Machine-learning estimates, not calculations

Crystal  Method  Remark  Work of separation [J m-2]
Ta2C(0001) on top of PrHg(111)  ML-estimated r2SCAN+rVV10  -  2.77
Pt3Ge(112) on top of Ir(110)  ML-estimated r2SCAN+rVV10  -  4.37
TaRu(110) on top of MoSe2(0001)  ML-estimated r2SCAN+rVV10  this method failed a lab check: work of separation  1.28
Ta3B2(110) on top of SrHBr(001)  ML-estimated r2SCAN+rVV10  this method failed a lab check: work of separation  0.59
AuSn4(010) on top of FePd(101)  ML-estimated r2SCAN+rVV10  -  2.19
ZrSe2(0001) on top of BaO2(001)  ML-estimated r2SCAN+rVV10  -  0.41
C2/m BiSe2(100) on P4/nmm AgLaOS(001)  ML-estimated r2SCAN+rVV10  -  0.99
interface between Re(0001) and andalusite-type Al2SiO5(101)  ML-estimated r2SCAN+rVV10  this method failed a lab check: a work of adhesion's change between two substrates  1.05